Estimated by a model fitted to DFT

formula & symmetry & system & functional & remark & result \\
\hline
SiC & F-43m & Cd migration by the vacancy mechanism, 3C, on C's site, paired with a vacancy of C, charge -4 & ML-r2SCAN & - & migration barrier 4.4 eV \\
gallium(III) nitride & - & vacancy-fluorine pair (V$_{\mathrm{N}}$–F$_{\mathrm{i}}$) & ML-estimated HSE06 & shallow levels aren't counted & trap level E$_{t}$ − E$_{v}$ (+2/0) 1.19 eV \\
alpha-quartz silicon dioxide & P3$_{2}$21, trigonal & carbon-copper pair (C$_{\mathrm{i}}$–Cu$_{\mathrm{i}}$) & ML-estimated HSE06 & - & E$_{bind}$ (energy cost of separating the pair) for neutral defects 3.89 eV \\
polar orthorhombic hafnium dioxide & Pca2$_{1}$, orthorhombic & lutetium-tantalum pair (Lu$_{\mathrm{Hf}}$–Ta$_{\mathrm{Hf}}$) & surrogate HSE06 & shallow levels aren't counted & trap level E$_{t}$ − E$_{v}$ (+1/0) 0.42 eV \\